A fitted model's guesses for real and hypothetical materials:

We ran ML-DFT-HSE06 on MgSiP2 [Pna21] and found that its clamped-ion dielectric permittivity ε(∞) is 7.38.
When crystalline Mo3AlN4/a-ZrO2, interfacial oxygen 4.5 nm⁻² is calculated with ML-DFT-r2SCAN (remark: a learned potential made the glass), the unrelaxed W_sep is 4.46 J/m2.
We ran ML-r2SCAN with HSE06 band edges on S-site N (N_{S}) in orthorhombic Zn6Be2SiGe3S16 [Pnma] (remark: further charges may be stable) and found that its (0/-) charge transition level above the VBM is 0.76 eV.
When trigonal Al2TlS3 [P-3m1] is calculated with ML-r2SCAN+rVV10, the bulk modulus is 32.4 GPa.